ML-r2SCAN+rVV10 predicts that C5H3BrMg2S (P21/c) has a hole mass of 3.4 m_e.
ML-r2SCAN+U gives Ca3Pu3Fe8Co3O25 (Cc) a hole mass of 6.8 m_e.